Estimates only: a machine-learned model predicted what each named method would give, and no value below is a calculation or measurement. Some random noise has been added.

Entry for Bi on S's site next to Si on S's site in 2H-MoS2 (P63/mmc): estimated HSE06 binding energy (positive if they attract) (between neutral defects) = 0.31 eV.
We report the estimated HSE06 binding energy for neutral pair from neutral constituents (isolated defects minus complex) for a nearest-neighbor Ruᵢ–Feᵢ pair in 2H-aluminium nitride as 1.2 eV.
Density functional theory with estimated HSE06 puts the association energy (energy released on pairing) for neutral defects for the (Be(B)–Sᵢ) defect complex in h-BN at 2.3 eV.
Entry for H on O's site next to interstitial Hf in Si2N2O (Cmc21): estimated HSE06 association energy for neutral defects (isolated defects minus complex) = 1.90 eV.
With estimated HSE06, the binding energy (drop in energy from two distant neutral defects to one neutral pair) for a pair of adjacent defects in MoTe2 monolayer comprising Hf at a site normally held by Te and As at a site normally held by Mo is about 1.68 eV.
This section concerns a lithium–indium defect pair (Li_Si–In_Si) in zinc blende silicon carbide, whose complex binding energy for neutral pair from neutral constituents (energy cost of separating the pair) in estimated HSE06 is 0.3 eV.
At the estimated HSE06 level, the association energy (energy cost of separating the pair) for neutral pair from neutral constituents for substitutional Ge on the In site next to substitutional Ti on the In site (Ge$_{\mathrm{In}}$–Ti$_{\mathrm{In}}$) in CuAu-type InGaAs$_{2}$ (alloy with ordered site occupancy) is 0.0 eV.
For a system consisting of a complex of an interstitial palladium atom and an interstitial vanadium atom in CdTe, the estimated HSE06 pair binding energy for neutral pair from neutral constituents (> 0 is attractive) is 1.6 eV.
According to estimated HSE06, the complex binding energy (neutral pair from neutral constituents, isolated defects minus complex) for the (V_O + Ru_Zr) complex in zircon-type ZrSiO4 equals 3.4 eV.
Method: estimated HSE06; property: binding energy Eb (neutral defects, positive if bound); structure: the Cl interstitial complexed with a B vacancy defect (Cl_i–Vac_B) in c-BN; value: about 9.6 eV.
With the estimated HSE06 functional, the binding energy (positive if they attract) (between neutral defects) for Na on Hf's site next to interstitial Li in HfO2 (Pca21) works out to about 5.7 eV.
